A fitted model's guesses for real and hypothetical materials:

Calculations on NdMgSbO (space group P4/mbm) with ML-r2SCAN meta-GGA yield a static relative permittivity of 22.6.

With ML-r2SCAN and r2SCAN+rVV10, we obtain for AuSbS2 (space group P-1, #2) a static relative permittivity of 22.0.

Calculations on CsGdZnTe3 (space group Cmcm, #63) with ML-r2SCAN and r2SCAN+rVV10 yield a static relative permittivity of 11.4.

Calculations on MgGd2S4 (space group I-42d, #122) with ML-HSE06 hybrid DFT yield a static relative permittivity of 22.5.